Approximate values from a learned model for possibly hypothetical materials (not first-principles results):

With an ML model of a dielectric-dependent hybrid+SOC, we obtain for a LaAl₀.₇₅Sc₀.₂₅O₃/KTaO₃ heterostructure, coherently strained to (001)-oriented K₀.₅Na₀.₅NbO₃ (remark: this method failed a lab check) a VBO (LaAl₀.₇₅Sc₀.₂₅O₃ relative to KTaO₃) of 0.2 eV.